Estimated by a model fitted to DFT

ML-estimated HSE06 run on HfZrO4 (Pc), C on Hf's site next to La on Zr's site, an ordered alloy (remark: shallow levels aren't counted) finished: position of the +2/+1 level above the VBM = 0.76 eV
ML-HSE06 run on In2O3, +4 state of interstitial Pd atoms, bixbyite finished: activation energy for migration = 1.72 eV
ML-HSE06 run on diamond cubic Si (Fd-3m), first-neighbour pair formed by the O interstitial and an interstitial Co atom (remark: shallow levels aren't counted) finished: energy of the +1/0 transition above the valence band top = 1.11 eV
ML-HSE06 run on beta-Si3N4 (P63/m), O on the N site next to Sc in place of one Si atom (remark: shallow levels aren't counted) finished: -2/-4 level below the conduction band minimum = 0.06 eV